A fitted model's guesses for known or invented materials (not first-principles results).

We ran ML-r2SCAN on Ca12Y4Si3GeRu12 (P3121) and found that its width of the photon-energy range with hyperbolic dispersion is 0.000 eV.

We ran ML-r2SCAN on ScCu2Al2 (I4/mmm) and found that its width of the photon-energy range with hyperbolic dispersion is 0.000 eV.

We ran ML-r2SCAN on NbYGe3 (P63/mmc) and found that its width of the photon-energy range with hyperbolic dispersion is 0.000 eV.

When PdMg (Cmcm) is calculated with ML-r2SCAN, the width of the photon-energy range with hyperbolic dispersion is 0.000 eV.

We ran ML-r2SCAN on Ti4Zr5Si4 (I4/m) and found that its width of the photon-energy range with hyperbolic dispersion is 0.000 eV.

We ran ML-r2SCAN on Zn2NiPt3 (P4/mmm) and found that its width of the photon-energy range with hyperbolic dispersion is 0.000 eV.

We ran ML-r2SCAN on La4AlIr3Sr2 (P-4m2) and found that its width of the photon-energy range with hyperbolic dispersion is 0.000 eV.

We ran ML-r2SCAN on Zn3NbTi2 (Cmmm) and found that its width of the photon-energy range with hyperbolic dispersion is 0.000 eV.

We ran ML-r2SCAN on ZrMg5 (P4/mmm) and found that its width of the photon-energy range with hyperbolic dispersion is 0.000 eV.

We ran ML-r2SCAN on Co6MnAs (P4/mmm) and found that its width of the photon-energy range with hyperbolic dispersion is 0.000 eV.

We ran ML-r2SCAN on AlBe2Os2Si (C2) and found that its width of the photon-energy range with hyperbolic dispersion is 0.016 eV.

When Cr5RbTe8 (P42/n) is calculated with ML-r2SCAN+rVV10, the width of the photon-energy range with hyperbolic dispersion is 0.000 eV.

When Mg3PdIn2 (Cmmm) is calculated with ML-r2SCAN, the width of the photon-energy range with hyperbolic dispersion is 0.000 eV.

We ran ML-r2SCAN on Y8CO4Nb3 (R-3m) and found that its width of the photon-energy range with hyperbolic dispersion is 0.000 eV.

When Ni8LiSi2 (Immm) is calculated with ML-r2SCAN, the width of the photon-energy range with hyperbolic dispersion is 0.000 eV.

We ran ML-r2SCAN on Ga4Ir5Nb (P3m1) and found that its width of the photon-energy range with hyperbolic dispersion is 0.000 eV.